* SnS$_{2}$ in P6$_{3}$mc, B-for-Sn substitution (BSn): ML-r2SCAN+rVV10 with HSE06 band edges (remark: further charges may be stable) (0/-) thermodynamic transition level above the valence band edge 1.03 eV